Output of a DFT surrogate for real and hypothetical materials.

formula & symmetry & theory & predicted band gap [eV] \\
\hline
cubic ZnIn$_5$O$_8$ & F-43m & ML-HSE & 0.00 \\
monoclinic MgSc$_2$Te$_4$ & C2/m & ML-HSE & 1.06 \\
CaMn2F6 & P-3m1 & ML-HSE & 5.35 \\
trigonal TlSn$_2$Te$_3$ & P-3m1 & ML-HSE & 0.00 \\
monoclinic K$_2$TlCeBr$_6$ & P2$_1$/c & ML-HSE & 4.34 \\
Rb2U3O8(TeO3)2 & P-1 & ML-HSE & 3.87 \\
monoclinic CsTlZnB$_2$O$_5$ & P2$_1$/c & ML-HSE & 4.76 \\
hexagonal Pb$_3$MnO$_4$ & P6$_3$/m & ML-HSE & 2.27 \\
Li6VSe4Br3 & P-43m & ML-HSE & 2.59 \\
monoclinic CsSrCuBr$_4$ & P2$_1$/m & ML-HSE & 3.95 \\
rhombohedral Rb$_9$Nb$_6$Cr$_4$Re$_2$Os$_3$O$_{39}$ & R3 & ML-HSE & 1.32 \\
triclinic CsBaSi$_2$NH$_6$F$_{22}$ & P1 & ML-GW (G0W0 from HSE06) & 10.84 \\
orthorhombic Cs$_2$Ga$_2$Sn & Fdd2 & ML-HSE & 0.73 \\
cubic Ca$_2$O & Pn-3m & ML-GW (G0W0 from HSE06) & 0.20 \\
cubic Cu$_3$AlF$_6$ & Fm-3m & ML-HSE & 2.33 \\
hexagonal Nb$_2$Si & P-62m & ML-HSE & 0.00 \\